Approximate values from a learned model for materials that may not exist (not first-principles results).

Calculations on Ba4Si3Sn2Te10Se5 (C2) with ML-r2SCAN yield an electronic permittivity by r2SCAN of 7.42.

With ML-HSE06+SOC, we obtain for the junction between indium phosphide and GaAsSb (Sb content 93.75%), pseudomorphic on InP(001) (remark: this method failed a lab check) a hole barrier from the first layer into the second of -1.21 eV.

Calculations on Ni₂B₂Pt₅Au (Imm2) with ML-r2SCAN yield a shear modulus of 58 GPa.

With ML-r2SCAN, we obtain for Ba₄CaFeSi₈B₄O₂₈ (100) (Fmm2) an ionization potential of 4.60 eV.